Properties predicted by machine learning for materials that may not exist:

[ML-HSE06] TmMoO4Br [C2/m, monoclinic] (remark: 4f levels left out): estimated energy gap = 2.73 eV
[ML-HSE06] BaSeO3 [R-3]: estimated energy gap = 5.35 eV
[ML-HSE06] La5Y5Sb8S2 [Imm2, orthorhombic]: estimated energy gap = 0.00 eV
[ML-HSE06] Mg3Cr6In26Sn2Ir2 [P-1, triclinic]: estimated energy gap = 0.00 eV
[ML-HSE06] Sr2AuSb [Fm-3m, cubic]: estimated energy gap = 0.72 eV
[ML-HSE06] Li2CdGeO4 [Pmn21]: estimated energy gap = 4.15 eV
[ML-HSE06 with spin-orbit coupling] Cs2HfAs2 [P42/mcm]: estimated energy gap = 1.02 eV
[ML-HSE06] Sc2V8O5F33 [P1, triclinic]: estimated energy gap = 2.73 eV
[ML-HSE06] SiO(SeO3) [P2_1, monoclinic]: estimated energy gap = 5.96 eV
[ML-HSE06] LaTh2Zr3Po18 [P3, trigonal]: estimated energy gap = 0.24 eV
[ML-HSE06] RaMgO(O2) [P21/m]: estimated energy gap = 4.28 eV
[ML-HSE06] Dy12Ge5S28 [P1, triclinic] (remark: 4f levels left out): estimated energy gap = 2.39 eV